ML-r²SCAN+rVV10 gives amorphous In71Ga23Zn6 oxide (remark: a learned potential made the glass) a Young's modulus of 109 GPa.
ML-r²SCAN+rVV10 gives amorphous Nb56Ca31Ta13 oxide (remark: a learned potential made the glass) a Young's modulus of 72 GPa.
ML-r²SCAN+rVV10 gives non-crystalline Ti₀.₈₄La₀.₁₁Nb₀.₀₅O₁.₉₇ (remark: a learned potential made the glass) a Young's modulus of 116 GPa.
ML-r²SCAN+rVV10 gives non-crystalline Ge₀.₁₆Si₀.₀₈Te₀.₁₁Se₀.₆₅ (remark: a learned potential made the glass) a Young's modulus of 13.6 GPa.
ML-r²SCAN+rVV10 predicts that non-crystalline Ti₀.₇₂Hf₀.₂Ge₀.₀₈O₂ (remark: a learned potential made the glass) has a Young's modulus of 124 GPa.
ML-DFT-r2SCAN gives non-crystalline Ge₀.₂₁B₀.₇₉ (remark: a learned potential made the glass; the modulus is about 15% above a fully relaxed glass's) a Young's modulus of 163 GPa.
ML-r²SCAN+rVV10 gives non-crystalline Al₀.₆₁Zr₀.₂₇Ta₀.₁₂O₁.₇₆ (remark: a learned potential made the glass) a Young's modulus of 143 GPa.
ML-r²SCAN+rVV10 gives amorphous Sb10In14Se69Te7 (remark: a learned potential made the glass) a Young's modulus of 21.2 GPa.
ML-DFT-r2SCAN predicts that a-Fe₀.₈₃Co₀.₀₃P₀.₁₄ (remark: a learned potential made the glass; the modulus is about 15% above a fully relaxed glass's) has a Young's modulus of 147 GPa.
ML-r²SCAN+rVV10 gives non-crystalline Hf₀.₇₂K₀.₂₈O₁.₅₈ (remark: a learned potential made the glass) a Young's modulus of 93 GPa.
ML-r²SCAN+rVV10 predicts that non-crystalline Hf₀.₄₃In₀.₄₁Sn₀.₁₆O₁.₇₉ (remark: a learned potential made the glass) has a Young's modulus of 125 GPa.
ML-r²SCAN+rVV10 gives non-crystalline As₀.₁₈Se₀.₈₂ (remark: a learned potential made the glass) a Young's modulus of 12.6 GPa.
ML-r²SCAN+rVV10 predicts that amorphous Hf95Zr5 oxynitride with 47% N (remark: a learned potential made the glass) has a Young's modulus of 166 GPa.
ML-r²SCAN+rVV10 predicts that non-crystalline In₀.₆₈Ga₀.₂Sn₀.₁₂Ox (remark: a learned potential made the glass) has a Young's modulus of 113 GPa.
ML-r²SCAN+rVV10 predicts that non-crystalline germanium-carbon-hydrogen (55 at.% Ge, 20 at.% C and 25 at.% H, mass density 2.415 g cm⁻³) (remark: a learned potential made the glass) has a Young's modulus of 125 GPa.
ML-r²SCAN+rVV10 gives amorphous P26Ge16Te39Se19 (remark: a learned potential made the glass) a Young's modulus of 20.6 GPa.
ML-r²SCAN+rVV10 predicts that non-crystalline As₀.₀₉B₀.₄₉Te₀.₃₆S₀.₀₆ (remark: a learned potential made the glass) has a Young's modulus of 49.3 GPa.
ML-r²SCAN+rVV10 gives non-crystalline Ge₀.₀₅Te₀.₆₆S₀.₂₉ (remark: a learned potential made the glass) a Young's modulus of 18.1 GPa.
ML-r²SCAN+rVV10 predicts that non-crystalline B₀.₆₆Al₀.₂₈Ba₀.₀₆O₁.₄₇ (remark: a learned potential made the glass) has a Young's modulus of 49.0 GPa.
ML-r²SCAN+rVV10 predicts that non-crystalline La₀.₄₁Ga₀.₃₉Sn₀.₂O₁.₆ (remark: a learned potential made the glass) has a Young's modulus of 94 GPa.
ML-r²SCAN+rVV10 predicts that non-crystalline Sr₀.₀₇As₀.₂₈Sb₀.₂₃S₀.₄₂ (remark: a learned potential made the glass) has a Young's modulus of 22.7 GPa.
ML-r²SCAN+rVV10 predicts that amorphous Ta62Mg30Si8 oxide (remark: a learned potential made the glass) has a Young's modulus of 100 GPa.
ML-r²SCAN+rVV10 predicts that non-crystalline La₀.₆Si₀.₁₅Hf₀.₁₃Zr₀.₁₂O₁.₇ (remark: a learned potential made the glass) has a Young's modulus of 91 GPa.
ML-r²SCAN+rVV10 gives non-crystalline Nb₀.₂₂Co₀.₁₆P₀.₁₈Te₀.₄₄ (remark: a learned potential made the glass) a Young's modulus of 41.4 GPa.
ML-DFT-r2SCAN gives a-Fe₀.₃₅Zr₀.₂₈Ta₀.₁₅P₀.₂₂ (remark: a learned potential made the glass; the modulus is about 15% above a fully relaxed glass's) a Young's modulus of 135 GPa.
ML-r²SCAN+rVV10 gives Ta0.38Si0.34Ti0.28Ox glass (remark: a learned potential made the glass) a Young's modulus of 80 GPa.
ML-r²SCAN+rVV10 gives non-crystalline Si₀.₆C₀.₃₃O₀.₀₇ (mass density 2.334 g cm⁻³) (remark: a learned potential made the glass) a Young's modulus of 144 GPa.
ML-r²SCAN+rVV10 gives non-crystalline In₀.₆₁Sn₀.₂₂Mg₀.₁P₀.₀₇O₁.₆₃ (remark: a learned potential made the glass) a Young's modulus of 108 GPa.
ML-r²SCAN+rVV10 gives non-crystalline Al₀.₅₅Si₀.₃₆La₀.₀₉O₁.₆₈ (remark: a learned potential made the glass) a Young's modulus of 100 GPa.
ML-DFT-r2SCAN predicts that a-W₀.₃₇Ni₀.₂₉B₀.₃₄ (remark: a learned potential made the glass; the modulus is about 15% above a fully relaxed glass's) has a Young's modulus of 248 GPa.
ML-r²SCAN+rVV10 gives amorphous Si72Mg28 oxynitride with 64% N (remark: a learned potential made the glass) a Young's modulus of 175 GPa.
ML-DFT-r2SCAN predicts that a-W₀.₇₂P₀.₂₈ (remark: a learned potential made the glass; the modulus is about 15% above a fully relaxed glass's) has a Young's modulus of 223 GPa.